Machine-learning estimates, not calculations

Calculations on I4/mmm Gd2BiO2(001) grown on R-3m LiPb(11-20) with ML-r²SCAN+rVV10 yield a work of separation of 1.32 J/m². Calculations on P6/mmm YGa2(10-11) grown on P-3m1 Ge2As2Te5(0001) with ML-r²SCAN+rVV10 (remark: this method failed a lab check: work of separation) yield a work of separation of 0.84 J/m². With ML-r²SCAN+rVV10, we obtain for Fm-3m InTe(100) on Fm-3m RbF(100) (remark: this method failed a lab check: work of separation) a work of separation of 0.3 J/m². With ML-r²SCAN+rVV10, we obtain for Pm-3n Nb3Au(110) grown on Fm-3m CdF2(110) (remark: this method failed a lab check: work of separation) a work of separation of 2.4 J/m². With ML-r²SCAN+rVV10, we obtain for R-3 ScCl3(0001) grown on P63/mmc InSe(0001) a work of separation of 0.18 J/m². With ML-r²SCAN+rVV10, we obtain for Pm-3m SrHg(110) grown on F-43m GaP(110) (remark: this method failed a lab check: work of separation) a work of separation of 1.56 J/m². With ML-r²SCAN+rVV10, we obtain for I4/mcm Zr2Si(001) grown on Pm-3n V3Si(100) a work of separation of 4.29 J/m². With ML-r²SCAN+rVV10, we obtain for P-62m Pt2Ge(10-11) on I-42d AgAlS2(101) (remark: this method failed a lab check: work of separation) a work of separation of 1.35 J/m². Calculations on P-31m Ta2N(0001) grown on Pm-3m TbMg(100) with ML-r²SCAN+rVV10 yield a work of separation of 3.67 J/m². With ML-r²SCAN+rVV10, we obtain for Pm-3m PrHg(111) grown on P63/mmc Sc2O2S(0001) (remark: this method failed a lab check: work of separation) a work of separation of 0.88 J/m². With ML-r²SCAN+rVV10, we obtain for P-3m1 Li2CeP2(0001) grown on Pnma BaCu2Se2(100) a work of separation of 1.17 J/m². Calculations on Pm-3m ScAl3(111) grown on Im-3m Na(100) with ML-r²SCAN+rVV10 yield a work of separation of 0.85 J/m². Calculations on P63/mmc Zr(10-10) grown on R-3c Cr2O3(01-12) with ML-r²SCAN+rVV10 (remark: this method failed a lab check: work of separation) yield a work of separation of 4.06 J/m². With ML-r²SCAN+rVV10, we obtain for P6/mmm CoSn(10-10) grown on Pm-3m PdCu3(100) a work of separation of 3.16 J/m². Calculations on Al(111) on C(001) (diamond structure) with ML-r²SCAN+rVV10 (remark: this method failed its lab check) yield a work of separation of 2.85 J/m². With ML-r²SCAN+rVV10, we obtain for F-43m YNiBi(100) grown on P4mm BaTiO3(100) a work of separation of 1.67 J/m². Calculations on P6/mmm NbB2(0001) grown on Im-3m Fe(111) with ML-r²SCAN+rVV10 yield a work of separation of 4.86 J/m². Calculations on P63/mmc Re(0001) grown on Pm-3m ThRh3(100) with ML-r²SCAN+rVV10 yield a work of separation of 5.03 J/m². Calculations on Im-3m Na(110) grown on P6/mmm LaCu2(10-10) with ML-r²SCAN+rVV10 yield a work of separation of 1.27 J/m². Calculations on C2/m TaSb2(10-1) grown on Cmcm NbB(001) with ML-r²SCAN+rVV10 yield a work of separation of 1.9 J/m². With ML-r²SCAN+rVV10, we obtain for Pm-3n Nb3Au(111) on P-6m2 GaSe(0001) (remark: this method failed a lab check: work of separation) a work of separation of 1.58 J/m². Calculations on C2 Ni5Ge3(110) on Fm-3m Pd(110) with ML-r²SCAN+rVV10 yield a work of separation of 4.15 J/m². With ML-r²SCAN+rVV10, we obtain for I4/mmm Sr4As2O(101) grown on Pbcm PbO(100) a work of separation of 0.56 J/m². With ML-r²SCAN+rVV10, we obtain for Pm-3m MgAg(100) grown on Fm-3m PtSn2(110) a work of separation of 1.62 J/m².